Estimated by a model fitted to DFT

crystal  theory  remark  work of separation [J/m²]
tetragonal Pt2Si(112) with a cubic Ca(110) overlayer  ML-predicted r2SCAN+rVV10  -  3.46
hexagonal Mg(0001) with a cubic ZrRu(111) overlayer  ML-predicted r2SCAN+rVV10  -  3.07
monoclinic SrBi2O4(100) with a tetragonal Mo2N(101) overlayer  ML-predicted r2SCAN+rVV10  this method failed a lab check: work of separation  1.2
palmierite-type Sr3V2O8(01-12) with a cubic SrTiO3(110) overlayer  ML-predicted r2SCAN+rVV10  -  1.3
Im-3m Nb(111) on R-3 BaSnF6(11-20)  ML-predicted r2SCAN+rVV10  this method failed a lab check: work of separation  2.49
orthorhombic RuSb2(101) with a L12 ScRh3(111) overlayer  ML-predicted r2SCAN+rVV10  this method failed a lab check: work of separation  3.06
tetragonal Zr2Ni(110) with a rhombohedral Ni3C(10-14) overlayer  ML-predicted r2SCAN+rVV10  -  5.13
cubic FeNi3(111) with a CsCl-type HoRh(111) overlayer  ML-predicted r2SCAN+rVV10  -  3.54
cubic PbS(100) with a loellingite FeAs2(010) overlayer  ML-predicted r2SCAN+rVV10  -  0.45
hexagonal MoP(10-10) with a cubic ScSb(100) overlayer  ML-predicted r2SCAN+rVV10  -  1.2
orthorhombic ZnCl2(110) with a zircon-type HfSiO4(100) overlayer  ML-predicted r2SCAN+rVV10  -  0.66
cubic LaSb(100) with a rhombohedral perovskite LaCuO3(11-20) overlayer  ML-predicted r2SCAN+rVV10  -  2.2